| crystal | symmetry | method | static dielectric constant ε$_0$ |
|---|---|---|---|
| Ca$_2$MoNdO$_6$ | P$\bar{1}$, triclinic | ML-r2SCAN+U and HSE06 | 28.3 |
| C$_{10}$Cd$_2$Co$_3$O$_{20}$ | C2/m, monoclinic | ML-r2SCAN+U and HSE06 | 6.24 |
| MgNi$_4$O$_7$Sn | Pm, monoclinic | ML-r2SCAN+U | 11.2 |
| O$_5$W$_2$Zn | R3m, rhombohedral | ML-r2SCAN+U and HSE06 | 15.6 |